Estimates from a network trained on simulations for known or invented materials (not simulated directly):

1. ZrSiTe contact to single-layer GeS: ML-r²SCAN+rVV10 unrelaxed work of separation 0.29 J/m²
2. Cd (10-10) contact to single-layer SnSe2: ML-r²SCAN+rVV10 unrelaxed work of separation 0.66 J/m²
3. monolayer SnSe2 on Al(110): ML-r²SCAN+rVV10 unrelaxed work of separation 5.99 J/m²
4. NbSe2 contact to single-layer SnSe: ML-r²SCAN+rVV10 unrelaxed work of separation 0.44 J/m²
5. Pb (111) contact to single-layer arsenene: ML-r²SCAN+rVV10 unrelaxed work of separation 0.41 J/m²
6. monolayer PtSe2 on MoSi2(110): ML-r²SCAN+rVV10 unrelaxed work of separation 1.13 J/m²
7. Cr (110) contact to single-layer MoSe2: ML-r²SCAN+rVV10 unrelaxed work of separation 1.64 J/m²
8. Hf (0001) contact to single-layer GaTe: ML-r²SCAN+rVV10 unrelaxed work of separation 1.83 J/m²
9. Pb (111) contact to single-layer MoSi2N4: ML-r²SCAN+rVV10 unrelaxed work of separation 0.32 J/m²
10. As (01-12) contact to single-layer SnS: ML-r²SCAN+rVV10 unrelaxed work of separation 0.41 J/m²
11. ZrSiTe contact to single-layer SnSe2: ML-r²SCAN+rVV10 unrelaxed work of separation 0.26 J/m²
12. monolayer BiOCl on RuO2(110): ML-r²SCAN+rVV10 unrelaxed work of separation 0.43 J/m²
13. ZrN (100) contact to single-layer GeS: ML-r²SCAN+rVV10 unrelaxed work of separation 1.36 J/m²
14. Mo (100) contact to single-layer WSe2: ML-r²SCAN+rVV10 unrelaxed work of separation 1.53 J/m²
15. monolayer PbI2 on CuZn(110): ML-r²SCAN+rVV10 unrelaxed work of separation 0.27 J/m²
16. TiC (100) contact to single-layer MoSi2N4: ML-r²SCAN+rVV10 unrelaxed work of separation 0.39 J/m²
17. monolayer TiS3 on Pd(111): ML-r²SCAN+rVV10 unrelaxed work of separation 1.71 J/m²
18. NbSe2 contact to single-layer PdS2: ML-r²SCAN+rVV10 unrelaxed work of separation 0.30 J/m²
19. 1T-TaS2 contact to single-layer WSe2: ML-r²SCAN+rVV10 unrelaxed work of separation 0.33 J/m²
20. Cu (100) contact to single-layer SnSe: ML-r²SCAN+rVV10 unrelaxed work of separation 1.19 J/m²
21. PdTe2 contact to single-layer BiOCl: ML-r²SCAN+rVV10 unrelaxed work of separation 0.22 J/m²
22. Os (10-10) contact to single-layer SnO: ML-r²SCAN+rVV10 unrelaxed work of separation 2.38 J/m²
23. Bi (0001) contact to single-layer WS2: ML-r²SCAN+rVV10 unrelaxed work of separation 0.28 J/m²
24. Cu (111) contact to single-layer α-In2Se3 (octahedral In down): ML-r²SCAN+rVV10 unrelaxed work of separation 1.25 J/m²
25. monolayer antimonene on Ni(111): ML-r²SCAN+rVV10 unrelaxed work of separation 1.63 J/m²
26. Pt3Sn (111) contact to single-layer PtS2: ML-r²SCAN+rVV10 unrelaxed work of separation 1.21 J/m²
27. monolayer SnSe2 on Ru(10-10): ML-r²SCAN+rVV10 unrelaxed work of separation 6.08 J/m²
28. PdBi2 contact to single-layer MoS2: ML-r²SCAN+rVV10 unrelaxed work of separation 0.37 J/m²
29. AuIn2 (111) contact to single-layer GeSe: ML-r²SCAN+rVV10 unrelaxed work of separation 0.65 J/m²
30. Re (10-10) contact to single-layer SnS: ML-r²SCAN+rVV10 unrelaxed work of separation 3.11 J/m²
31. monolayer MoTe2 on TiS2: ML-r²SCAN+rVV10 unrelaxed work of separation 0.32 J/m²
32. AuIn2 (111) contact to single-layer GaS: ML-r²SCAN+rVV10 unrelaxed work of separation 0.28 J/m²